- BiFrO₈W₂(111) surface [No. 15]: ML-r²SCAN ionization energy 6.70 eV
- O₁₂RhRu₂Sr₆ [No. 12]: ML-HSE06 estimated bandgap energy 0.40 eV